Formula  Theory  Remark  Total dielectric constant (electronic + ionic)
a-W$_{0.43}$Nb$_{0.33}$Ta$_{0.19}$Pb$_{0.05}$O$_{2.64}$  ML-r2SCAN  a learned potential made the glass  15.0
a-S$_{35}$Sb$_{25}$Se$_{18}$Zr$_{22}$  ML-r2SCAN  a learned potential made the glass  25.3
amorphous As30Ge28Se42  ML-r2SCAN  a learned potential made the glass  13.0
a-Se$_{39}$Sn$_{48}$Ta$_{13}$  ML-r2SCAN  a learned potential made the glass  28.3
amorphous In54Si21Sn14W11 oxide  ML-r2SCAN  a learned potential made the glass  12.9
a-In$_{0.71}$Si$_{0.18}$Zn$_{0.11}$O$_{1.535}$  ML-r2SCAN  a learned potential made the glass  13.6
a-Nb$_{0.44}$La$_{0.35}$Ti$_{0.11}$Si$_{0.1}$O$_{2.045}$  ML-r2SCAN  a learned potential made the glass  21.2
a-Sb$_{4}$Se$_{86}$Si$_{10}$  ML-r2SCAN  a learned potential made the glass  8.4
a-Si$_{0.69}$Li$_{0.22}$Na$_{0.09}$O$_{1.535}$  ML-r2SCAN  a learned potential made the glass  5.23
amorphous Ge45Si49S6  ML-r2SCAN  a learned potential made the glass  17.2
amorphous Si77Y16Mg7 oxynitride with 82% N  ML-r2SCAN  a learned potential made the glass  10.7
a-N$_{0.6}$Si$_{0.27}$B$_{0.13}$ (2.854 g/cm3)  ML-r2SCAN  a learned potential made the glass  7.31
a-In$_{0.69}$Ga$_{0.17}$Sn$_{0.07}$Zn$_{0.07}$O$_{1.5}$  ML-r2SCAN  a learned potential made the glass  15.3
amorphous Sn65Al18Ga17 oxide  ML-r2SCAN  a learned potential made the glass  13.3
amorphous Zr72Co28 oxide  ML-r2SCAN  a learned potential made the glass  21.9
a-Bi$_{22}$Ge$_{8}$Se$_{70}$  ML-r2SCAN  a learned potential made the glass  18.2
a-Hf$_{0.76}$La$_{0.16}$Sc$_{0.08}$O$_{1.88}$  ML-r2SCAN  a learned potential made the glass  20.2
amorphous Sb54Se40B6  ML-r2SCAN  a learned potential made the glass  31.5
a-As$_{10}$Se$_{75}$Te$_{15}$  ML-r2SCAN  a learned potential made the glass  13.1
a-Hf$_{0.47}$Sc$_{0.24}$Zr$_{0.19}$Al$_{0.1}$O$_{1.83}$  ML-r2SCAN  a learned potential made the glass  19.5
a-SiHfAlO$_{x}$N$_{y}$ (Si:Hf:Al = 80:13:7, O:N = 40:60)  ML-r2SCAN  a learned potential made the glass  8.7
a-Zr$_{0.89}$Sc$_{0.11}$O$_{1.945}$  ML-r2SCAN  a learned potential made the glass  23.9
amorphous TiO2-Ga2O3 (molar ratio 73.4:26.6)  ML-r2SCAN  a learned potential made the glass  20.5
a-Si$_{0.58}$Al$_{0.29}$La$_{0.13}$O$_{1.79}$  ML-r2SCAN  a learned potential made the glass  7.14
a-SiMgWO$_{x}$N$_{y}$ (Si:Mg:W = 80:17:3, O:N = 81:19)  ML-r2SCAN  a learned potential made the glass  5.90
amorphous Si42Te24Se34  ML-r2SCAN  a learned potential made the glass  8.1
a-ZrHfLuO$_{x}$N$_{y}$ (Zr:Hf:Lu = 43:34:23, O:N = 40:60)  ML-r2SCAN  a learned potential made the glass  25.8
a-La$_{0.59}$Al$_{0.41}$O$_{1.5}$  ML-r2SCAN  a learned potential made the glass  18.9
amorphous Sr63Ge28La9 oxide  ML-r2SCAN  a learned potential made the glass  13.1
a-Sn$_{0.69}$Zn$_{0.13}$Ga$_{0.11}$Hf$_{0.07}$O$_{1.815}$  ML-r2SCAN  a learned potential made the glass  14.7
amorphous Zr97Ni3 oxide  ML-r2SCAN  a learned potential made the glass  24.2
amorphous Si85B10Ca5 oxide  ML-r2SCAN  a learned potential made the glass  4.20